Estimates, from a fitted model

Table. ML-estimated lattice constant c [Å].
tetragonal Na4Mn3F12 (I41/amd, tetragonal) | 11.0
YTlSe2 (R-3m) | 24.1
rhombohedral W0.5Mo0.5OF4 (R3m, rhombohedral) | 10.6
hexagonal Ti3Si0.6Ge0.4C2 (P63/mmc, hexagonal) | 19.3
rhombohedral NaGa2Zn2 (R-3m, rhombohedral) | 13.2
tetragonal LaO0.3F0.7SbSSe (P4/nmm, tetragonal) | 16.5
tetragonal titanium orthosilicate (I41/a, tetragonal) | 9.1
rhombohedral Ce3Pt4 (R-3, rhombohedral) | 6.9